Estimated by a model fitted to DFT

tetragonal Ta<sub>2</sub>Ni (101)/orthorhombic SiS<sub>2</sub> (110) stack | ML-estimated r2SCAN+rVV10 (remark: this method failed a lab check: work of separation) | interface separation energy 2.04 J/m²
cubic Rh (111)/cubic LaTe (100) stack | ML-estimated r2SCAN+rVV10 | interface separation energy 2.67 J/m²
trigonal HfTe<sub>2</sub> (0001)/trigonal ThCu<sub>2</sub>P<sub>2</sub> (0001) stack | ML-estimated r2SCAN+rVV10 (remark: this method failed a lab check: work of separation) | interface separation energy 0.85 J/m²
rhombohedral Ni<sub>3</sub>C (10-14)/orthorhombic YGe<sub>3</sub> (010) stack | ML-estimated r2SCAN+rVV10 | interface separation energy 3.85 J/m²
tetragonal TiAl (101)/trigonal MgBe<sub>2</sub>N<sub>2</sub> (0001) stack | ML-estimated r2SCAN+rVV10 (remark: this method failed a lab check: work of separation) | interface separation energy 2.09 J/m²
Pnma NiGe(001) on Pnma CaTiO3(010) | ML-estimated r2SCAN+rVV10 (remark: this method failed a lab check: work of separation) | interface separation energy 0.97 J/m²
ZrO<sub>2</sub> (100) (polar orthorhombic hafnia structure)/Ce (111) interface | ML-estimated r2SCAN+rVV10 (remark: this method failed a lab check: a work of adhesion's change between two substrates) | work of interfacial separation per unit area 2.06 J/m²
orthorhombic Bi<sub>2</sub>SiO<sub>5</sub> (100)/cubic ZnS (100) stack | ML-estimated r2SCAN+rVV10 | interface separation energy 1.7 J/m²
cubic NbN (100)/cubic LaMg<sub>2</sub> (111) stack | ML-estimated r2SCAN+rVV10 | interface separation energy 2.01 J/m²
R32 Ni3S2(10-11) on Fd-3m ZnCr2O4(100) | ML-estimated r2SCAN+rVV10 (remark: this method failed a lab check: work of separation) | interface separation energy 1.33 J/m²
orthorhombic WTe<sub>2</sub> (001)/hexagonal Mo<sub>2</sub>GaC (10-12) stack | ML-estimated r2SCAN+rVV10 | interface separation energy 1.1 J/m²
orthorhombic WTe<sub>2</sub> (001)/orthorhombic SiSe<sub>2</sub> (010) stack | ML-estimated r2SCAN+rVV10 (remark: this method failed a lab check: work of separation) | interface separation energy 0.21 J/m²
Pnma PdSi(011) on P63/m Ca5P3O12F(11-20) | ML-estimated r2SCAN+rVV10 (remark: this method failed a lab check: work of separation) | interface separation energy 1.06 J/m²
hexagonal Pd<sub>2</sub>Ge (11-21)/tetragonal CoF<sub>2</sub> (101) stack | ML-estimated r2SCAN+rVV10 (remark: this method failed a lab check: work of separation) | interface separation energy 0.76 J/m²
cubic ScNi<sub>2</sub> (111)/hexagonal VB<sub>2</sub> (10-12) stack | ML-estimated r2SCAN+rVV10 | interface separation energy 4.43 J/m²
tetragonal CuAu (001)/hexagonal Ni<sub>3</sub>N (10-11) stack | ML-estimated r2SCAN+rVV10 | interface separation energy 4.24 J/m²